formula	space group	system	functional	result
BaMgMnTe3	Cmcm	(010) surface plane	ML-r2SCAN+rVV10	ionization energy 4.62 eV
Mn7Al9Si3Ge	Cm	Al_Mn–Mn_Al double antisite, charge: 0	ML-r2SCAN	energy to exchange two nearby atoms 0.43 eV